Estimated by a model fitted to DFT

1. monoclinic HfO2 (space group P21/c), single Ca atom replacing Hf with Li substituting for Hf as its nearest neighbour: ML-predicted HSE06 binding energy for all-neutral constituents 1.25 eV
2. cubic BN, S occupying one N site and the Cr interstitial on neighbouring sites: ML-estimated HSE06 binding energy associated with S_N(+1) + Cr_i(-1) → S_N–Cr_i(0) 1.47 eV
3. zinc-blende GaSb, nearest-neighbor pair of a Cr_i interstitial and interstitial C: ML-predicted HSE06 complex binding energy for total charge 0 1.3 eV
4. bixbyite Sc2O3, Re at a Sc site next to W on the Sc site: estimated HSE06 stabilization energy of the pair in Re_Sc(-1) + W_Sc(-1) → Re_Sc–W_Sc(-2) 1.09 eV
5. β-Ga2O3, first-neighbour pair formed by a single Mo atom replacing Ga and the Li-on-Ga substitution: estimated HSE06 pair binding energy for a Fermi level at mid-gap 1.87 eV
6. rutile TiO2 (space group P42/mnm), vacant Ti site beside a Si atom occupying a Ti site: ML-predicted HSE06 charge-conserving binding energy for Si_Ti(0) + v_Ti(-4) → Si_Ti–v_Ti(-4) 0.35 eV
7. crystalline InGaZnO4, with Ga and Zn ordered in rows, B on the In site paired with a Na atom occupying a Ga site: ML-predicted HSE06 pair binding energy at total charge 0 1.08 eV
8. SiGe, ordered as zinc blende (the real alloy is random), complex of As at a Ge site and Ba in place of one Ge atom: surrogate HSE06 energy released by the reaction As_Ge(+1) + Ba_Ge(0) → As_Ge–Ba_Ge(+1) 0.53 eV
9. α-quartz SiO2, Zn on the Si sublattice immediately neighbouring a single K atom replacing Si: ML-estimated HSE06 energy released by the reaction K_Si(-3) + Zn_Si(-2) → K_Si–Zn_Si(-5) -2.44 eV
10. wurtzite AlN, K_Al substitution paired with a missing nitrogen atom: estimated HSE06 fixed-charge binding energy for K_Al(0) + v_N(+2) → K_Al–v_N(+2) 3.91 eV
11. wurtzite ZnO, Sc_Zn-V_O pair: ML-HSE06 binding energy at E_F = the valence band's top -1.25 eV
12. Si-I, interstitial Be next to interstitial F: ML-HSE06 binding energy (positive if they attract) (Fermi level at mid-gap) 1.23 eV